Machine-learning estimates, not calculations

Within surrogate HSE, a Na–Li defect pair (Na_Ti–Li_Ti) in anatase (titania) is found to have a binding energy of the complex for Li_Ti^- + Na_Ti^- ⇌ (Li_Ti-Na_Ti)^2- (positive if bound) of 1.05 eV.
A Mn–Pt defect pair (Mn_i–Pt_Si) in diamond cubic silicon was studied in ML-estimated HSE (remark: shallow levels aren't counted), where its charge-state transition level (2+/+) referenced to the VBM equals 0.04 eV.
Within estimated HSE, an Y–Ba defect pair (Y_Zr–Ba_Zr) in m-zirconium dioxide (remark: shallow levels aren't counted) is found to have a charge-state transition level (+/0) referenced to the VBM of 0.48 eV.
A Fe–Sn defect pair (Fe_i–Sn_C) in cubic diamond (carbon) was studied in ML-predicted HSE, where its binding energy of the complex for E_F at the VBM (positive if bound) equals 0.79 eV.
Within ML-r²SCAN, Si hopping between interstitial positions in cubic aluminum arsenide (AlAs) in F-43m, #216 (zinc-blende, neutral charge state) is found to have a migration barrier of 0.98 eV.
A vacancy–Lu defect pair (V_O–Lu_Al) in sapphire (aluminum oxide) was studied in ML-HSE (remark: shallow levels aren't counted), where its charge-state transition level (0/-) referenced to the VBM equals 6.89 eV.
Ti hopping between interstitial positions in cubic zinc sulphide (ZnS) in F-43m, #216 (zinc-blende, 4+ charge state) was studied in ML-r²SCAN, where its migration barrier equals 1.79 eV.
La on Ga's site next to interstitial Li in zinc-blende GaSb in F-43m was studied in ML-HSE, where its binding energy of the complex for La_Ga^0 + Li_i^+ ⇌ (La_Ga-Li_i)^+ (positive if bound) equals 0.15 eV.
Cd on Ga's site next to W on Ga's site in zinc-blende GaP in F-43m was studied in ML-predicted HSE, where its binding energy of the complex for Cd_Ga^- + W_Ga^2+ ⇌ (Cd_Ga-W_Ga)^+ (positive if bound) equals 0.71 eV.
Within ML-r²SCAN, Mn migration by the vacancy mechanism in TiSi2 in Fddd (C54, on Si's site, paired with a vacancy of Si) is found to have a migration barrier of 1.16 eV.
As on Hf's site next to interstitial F in monoclinic HfO2 in P21/c was studied in ML-predicted HSE, where its binding energy of the complex for As_Hf^3- + F_i^- ⇌ (As_Hf-F_i)^4- (positive if bound) equals -0.21 eV.
Within surrogate HSE, a vacancy of Sn next to interstitial Ni in rutile SnO2 in P42/mnm is found to have a binding energy of the complex for neutral pair from neutral constituents (positive if bound) of 4.92 eV.